Task: estimate the ML-r2SCAN+rVV10 on a learned potential's paths result for Cd vacancy diffusion in Cd₈Te₇S in F-43m, No. 216 (ion charge: 2, path: the easiest).
Answer: migration barrier 0.8 eV